{"compound": "Al4O8Si", "space_group": "No. 2", "method": "ML-hybrid DFT (HSE06)", "electronic permittivity": 2.85}
{"compound": "Ag2Bi4PSe8V", "space_group": "No. 22", "method": "ML-hybrid DFT (HSE06)", "formation energy [eV/atom]": -0.35}
{"compound": "Zn–Se–S glass (14 at.% Zn, 75 at.% Se and 11 at.% S)", "method": "ML-r2SCAN+rVV10", "remark": "a learned potential made the glass", "Young's modulus [GPa]": 16.0}
{"compound": "amorphous Y41Al34Se25 oxide", "method": "ML-hybrid DFT (HSE06)", "remark": "a learned potential made the glass", "estimated gap with tail states [eV]": 4.82}
{"compound": "I41/amd Mo2N(001) on P-6m2 MoP(10-10)", "method": "ML-r2SCAN+rVV10", "remark": "this method failed a lab check", "work of separation [J/m²]": 3.28}
{"compound": "copper scandium oxide (11-20)/KYS2 (10-14) stack", "method": "ML-r2SCAN+rVV10 with HSE06 band edges", "valence offset (film less substrate) [eV]": 0.13}
{"compound": "MgAl2Se4 (0001)/trigonal silica (10-11) stack, fit 4", "method": "ML-r2SCAN+rVV10 with HSE06 band edges", "valence offset (film less substrate) [eV]": 4.10}
{"compound": "interface of β-Al1.25In0.25Ga0.5O3 with β-Ga1.25Al0.75O3, coherently strained to (−201)-oriented β-Al1.5Ga0.5O3", "method": "an ML model of a dielectric-dependent hybrid + SOC", "remark": "this method failed a lab check", "electron barrier from the first layer into the second [eV]": -0.10}
{"compound": "silicon channel with an a-Si0.7Fe0.3O1.85 dielectric", "method": "ML-r2SCAN with hybrid band edges", "remark": "a learned potential made the glass; this method failed a lab check", "electron barrier [eV]": 1.83}
{"compound": "NbO28Sb3Si3ThV4", "space_group": "No. 1", "method": "ML-DFT (r2SCAN)", "shear modulus [GPa]": 40.2}
{"compound": "Ag4Ir5Pt", "space_group": "No. 123", "method": "ML-DFT (r2SCAN)", "shear modulus [GPa]": 80}
{"compound": "Cs2MoO3(O2)", "space_group": "P1", "system": "(0001) surface, from the bulk band edges", "method": "ML-DFT (r2SCAN)", "ionization energy [eV]": 4.85}
{"compound": "In9Mg2Sc3(011)", "space_group": "No. 71", "method": "ML-DFT (r2SCAN)", "work function [eV]": 4.02}
{"compound": "Ge2Li4Mn3N6", "space_group": "No. 12", "method": "ML-r2SCANh", "static dielectric constant": 13.6}
{"compound": "AlLa2(0001)", "space_group": "No. 164", "method": "ML-DFT (r2SCAN)", "work function [eV]": 2.62}
{"compound": "Ca4PSi(101)", "space_group": "No. 141", "method": "ML-RPBE", "adsorption energy of CO by RPBE [eV]": -1.12}